{"compound": "α-elemental chromium", "system": "dilute Sn impurity", "method": "ML-r2SCAN", "E_sol relative to the pure solute element [eV]": 1.06}
{"compound": "Fe3(NbO4)2(O2)4", "space_group": "C2/m", "method": "ML-r2SCAN+U", "shear modulus μ [GPa]": 20.6}
{"compound": "cubic Sc3Zn3AsSe5", "space_group": "Fm-3m, No. 225", "method": "ML-HSE06", "estimated band gap [eV]": 0.00}
{"compound": "a-ZrO2–Be3W interface", "method": "ML-r2SCAN", "remark": "a learned potential made the glass; this method failed a lab check", "effective gate work function φm,eff [eV]": 3.82}
{"compound": "monoclinic BiMg2S3F", "space_group": "P21/m, No. 11", "method": "ML-r2SCAN+rVV10", "estimated band gap [eV]": 1.73}
{"compound": "tetragonal CsRb3LaSc3S6", "space_group": "I4/mmm, No. 139", "method": "ML-r2SCAN+rVV10", "estimated band gap [eV]": 0.00}
{"compound": "tetragonal Sc2HfIr5B2 (scandium hafnium iridium boride)", "space_group": "P4/mbm, No. 127", "system": "(101)-oriented surface", "method": "ML-PBEsol", "E_surf [J m⁻²]": 2.67}
{"compound": "Ru8SiIn23", "space_group": "C2/m", "method": "ML-r2SCAN", "estimated band gap [eV]": 0.00}
{"compound": "ScIr on diamond(110)", "method": "ML-r2SCAN", "interfacial energy [J m⁻²]": 3.64}
{"compound": "monoclinic BaAcScTiO6", "space_group": "C2/m, No. 12", "method": "ML-LDA", "remark": "without LO-TO splitting", "highest-frequency Γ mode without LO–TO splitting [cm⁻¹]": 780}
{"compound": "K0.5Ag0.5NbO3/NaSbO3 on SrTiO3(001)", "method": "an ML model of a dielectric-dependent hybrid + spin-orbit coupling", "remark": "this method failed a lab check", "CBO (NaSbO3 − K0.5Ag0.5NbO3) [eV]": -0.48}
{"compound": "Al2SiO5", "space_group": "P-1", "method": "ML-r2SCAN", "hole effective mass [mₑ]": 3.22}
{"compound": "orthorhombic Cd3OSe2(010)", "space_group": "Fdd2, No. 43", "method": "ML-r2SCAN+rVV10", "ionization energy [eV]": 6.07}
{"compound": "hexagonal SrZnSi (strontium zinc silicide)", "space_group": "P63/mmc, No. 194", "method": "ML-r2SCAN", "electron-phonon resistivity at 300 K [μΩ cm]": 69}
{"compound": "monolayer Bi2Te3/TiC(100)", "method": "ML-r2SCAN+rVV10", "unrelaxed work of separation W_sep [J m⁻²]": 0.43}
{"compound": "amorphous SiO2/HfO2 with an oxide layer of 75% Sc and 25% Ga", "method": "ML-r2SCAN", "remark": "a learned potential made the glass; this method failed a lab check; the HfO2 is largely crystalline", "threshold-voltage change (ΔVTH) [V]": -0.092}
{"compound": "Ge in Co at 600 K", "method": "ML-r2SCAN", "free energy of grain boundary segregation [eV]": -0.32}
{"compound": "Pb on ZnO(000-1)", "method": "ML-r2SCAN", "interfacial energy [J m⁻²]": 0.80}
{"compound": "orthorhombic Cu9HCl2O3", "space_group": "Cmme, No. 67", "method": "ML-r2SCAN", "r2SCAN high-frequency relative permittivity": 6.34}
{"compound": "YThPaAs4", "space_group": "I212121", "method": "ML-r2SCAN+rVV10", "formation enthalpy [eV atom⁻¹]": -1.42}
{"compound": "a-Si34.1Sc2.6O45.6N17.7", "method": "an ML model of a learned potential", "dens. [g/cm3]": 2.58}
{"compound": "Mg7Be2Te8Rh2S4", "space_group": "P2", "method": "ML-r2SCAN and HSE06", "electronic dielectric constant": 6.50}
{"compound": "amorphous Si46Y31Sc12Al11 oxynitride with 28% N", "method": "ML-r2SCAN", "remark": "a learned potential made the glass", "estimated bandgap energy with band tails included [eV]": 3.46}
{"compound": "orthorhombic Ni3As13Cu2(010)", "space_group": "Cmmm, No. 65", "method": "ML-RPBE", "DFT-RPBE adsorption energy E_ads of N [eV]": 1.55}
{"compound": "PbZrO3/PbSnO3 heterojunction, (001) orientation, at the in-plane lattice constant of KNbO3", "method": "an ML model of a dielectric-dependent hybrid + spin-orbit coupling", "remark": "this method failed a lab check", "CBO (PbSnO3 − PbZrO3) [eV]": -0.34}
{"compound": "a-SiSeS (atomic ratio Si:Se:S = 42:25:33)", "method": "ML-r2SCAN+D3", "remark": "a learned potential made the glass", "estimated E_gap (excl. tail states) [eV]": 2.31}
{"compound": "monolayer PtTe2/CoSi2(111)", "method": "ML-r2SCAN+rVV10", "unrelaxed work of separation W_sep [J m⁻²]": 0.88}
{"compound": "PbTiO3/LaGa0.5In0.5O3 heterojunction, (001) orientation, at the in-plane lattice constant of AgNbO3", "method": "an ML model of a dielectric-dependent hybrid + spin-orbit coupling", "remark": "this method failed a lab check", "VBO (PbTiO3 − LaGa0.5In0.5O3) [eV]": 1.17}
{"compound": "monolayer GaSe/Nb(110)", "method": "ML-r2SCAN+rVV10", "unrelaxed work of separation W_sep [J m⁻²]": 3.68}
{"compound": "trigonal Ni3MgTa2O9 (nickel magnesium tantalum oxide)", "space_group": "P-3m1, No. 164", "system": "pair of Mg_Ta and Ta_Mg antisite defects, charge: 0", "method": "ML-r2SCAN", "antisite pair formation energy (nearby sites) [eV]": 1.35}
{"compound": "orthorhombic CaZrO3(100)/hexagonal SrAs(10-10)", "method": "ML-r2SCAN+rVV10", "remark": "this method failed a lab check", "interfacial work of separation [J m⁻²]": 1.27}
{"compound": "orthorhombic Ag2O3(010)/orthorhombic MgB7(001)", "method": "ML-r2SCAN+rVV10", "remark": "this method failed a lab check", "interfacial work of separation [J m⁻²]": 6.29}